Calculated results with some random noise added

Al2O3 (space group C2/m), Ru migration by the interstitial mechanism, θ-phase, charge +1, unpaired electrons: 1 | approximate r²SCAN | ΔE$_{m}$ ([0 1 0] direction): 0.39 eV
monoclinic hafnium(IV) oxide, S substitutional on O next to a S substitutional on O | approximate HSE06 (remark: a level of S_O–S_O may be missing) | binding energy (> 0 is attractive) for E$_{F}$ at midgap: 0.45 eV